Approximate values from a learned model for known or invented materials

formula; method; remark; mean coordination of the cations
amorphous Al47Hf27Ni14Ti12 oxide; ML-r2SCAN+rVV10; a learned potential made the glass; 5.26
amorphous Si51B36P13 oxide; ML-r2SCAN+rVV10; a learned potential made the glass; 3.66
amorphous Bi85Ca15 oxide; ML-r2SCAN+rVV10; a learned potential made the glass; 4.83
amorphous Zn₀.₆₄B₀.₂₈Al₀.₀₈O₀.₃₄N₀.₅₆; ML-r2SCAN+rVV10; a learned potential made the glass; 3.79
amorphous PbO-Lu₂O₃-SiO₂ (molar ratio 74:15.6:10.4); ML-r2SCAN+rVV10; a learned potential made the glass; 4.60
amorphous Si67Al33 oxynitride with 89% N; ML-r2SCAN+rVV10; a learned potential made the glass; 4.06
amorphous Zr48Si41La11 oxide; ML-r2SCAN+rVV10; a learned potential made the glass; 5.44
amorphous WO₃-Al₂O₃-HfO₂ (molar ratio 59:15.6:25.4); ML-r2SCAN+rVV10; a learned potential made the glass; 5.10